These calculated values have been blurred a little, so none is exact

Calculations on the 0 state of Pt atom at an interstitial site in bixbyite Y2O3 with approximate r2SCAN yield an energy barrier for diffusion (excluding formation) (in all three dimensions) of 1.62 eV.